Q: What does ML-DFT (r2SCAN) give for SiGe(001) contacted by Pd3Pb?
A: The interfacial energy is -0.4 J m-2.

Q: What does ML-DFT (r2SCAN) give for Ga2AsSb(001) contacted by LaZn4?
A: The interfacial energy is -0.2 J m-2.

Q: What does ML-DFT (r2SCAN) give for β-Ga2O3(010) contacted by TiIr3?
A: The interfacial energy is 1.4 J m-2.

Q: What does ML-DFT (r2SCAN) give for AlAs(001) contacted by Ti5Si3?
A: The interfacial energy is 0.8 J m-2.

Task: estimate the ML-DFT (r2SCAN) result for Ge(001) contacted by VSn2.
Answer: interfacial energy 0.8 J m-2

Task: estimate the ML-DFT (r2SCAN) result for Ge(001) contacted by V.
Answer: interfacial energy 0.4 J m-2

Q: What does ML-DFT (r2SCAN) give for AlGaN2(000-1) contacted by Hf4CuSi4?
A: The interfacial energy is 0.1 J m-2.

Task: estimate the ML-DFT (r2SCAN) result for Si(111) contacted by NbB2, with H segregation.
Answer: interfacial energy 1.3 J m-2

Q: What does ML-DFT (r2SCAN) give for ZnSe(110) contacted by ZrC?
A: The interfacial energy is 0.1 J m-2.

Task: estimate the ML-DFT (r2SCAN) result for α-Ga2O3(0001) contacted by Y5Ge3.
Answer: interfacial energy -4.8 J m-2

Task: estimate the ML-DFT (r2SCAN) result for F-terminated diamond(111) contacted by ScRh.
Answer: interfacial energy -4.9 J m-2

Q: What does ML-DFT (r2SCAN) give for N-terminated diamond(001) contacted by Ta2B?
A: The interfacial energy is 2.7 J m-2.

Q: What does ML-DFT (r2SCAN) give for F-terminated diamond(111) contacted by Ti2AlN?
A: The interfacial energy is -5.2 J m-2.

Q: What does ML-DFT (r2SCAN) give for GaSb(110) contacted by RuO2?
A: The interfacial energy is -2.2 J m-2.

Q: What does ML-DFT (r2SCAN) give for H-terminated diamond(001) contacted by PtSn2?
A: The interfacial energy is 0.9 J m-2.

Task: estimate the ML-DFT (r2SCAN) result for AlGaSb2(110) contacted by HfGe.
Answer: interfacial energy 1.0 J m-2

Q: What does ML-DFT (r2SCAN) give for GaAs(110) contacted by CuAl?
A: The interfacial energy is 1.1 J m-2.

Q: What does ML-DFT (r2SCAN) give for GaP(110) contacted by ErS?
A: The interfacial energy is 0.4 J m-2.

Q: What does ML-DFT (r2SCAN) give for InAlAs2(110) contacted by CuSe2?
A: The interfacial energy is 0.1 J m-2.

Task: estimate the ML-DFT (r2SCAN) result for ZnO(000-1) contacted by Ni3Ge.
Answer: interfacial energy 1.6 J m-2

Task: estimate the ML-DFT (r2SCAN) result for ZnO(10-10) contacted by ScAs.
Answer: interfacial energy -1.6 J m-2

Task: estimate the ML-DFT (r2SCAN) result for Si(110) contacted by HfNi2Si2.
Answer: interfacial energy 1.3 J m-2

Task: estimate the ML-DFT (r2SCAN) result for ZnO(000-1) contacted by ZrZn.
Answer: interfacial energy -2.7 J m-2

Q: What does ML-DFT (r2SCAN) give for Si(110) contacted by Er2Pt?
A: The interfacial energy is 0.1 J m-2.

Task: estimate the ML-DFT (r2SCAN) result for ZrIr2 on β-Ga2O3(010).
Answer: interfacial energy 0.5 J m-2

Task: estimate the ML-DFT (r2SCAN) result for Si(111) contacted by CaAu5, with Ca segregation.
Answer: interfacial energy -0.2 J m-2

Task: estimate the ML-DFT (r2SCAN) result for In2AsP(001) contacted by W.
Answer: interfacial energy 1.5 J m-2

Q: What does ML-DFT (r2SCAN) give for AlGaN2(000-1) contacted by Zr2Cu?
A: The interfacial energy is -1.0 J m-2.

Q: What does ML-DFT (r2SCAN) give for CaBi2 on AlN(0001)?
A: The interfacial energy is 1.2 J m-2.

Task: estimate the ML-DFT (r2SCAN) result for InAlAs2(110) contacted by MgAg.
Answer: interfacial energy 0.3 J m-2

Task: estimate the ML-DFT (r2SCAN) result for InGaP2(110) contacted by CaSi.
Answer: interfacial energy -0.5 J m-2

Task: estimate the ML-DFT (r2SCAN) result for CdTe(110) contacted by Nb.
Answer: interfacial energy 0.7 J m-2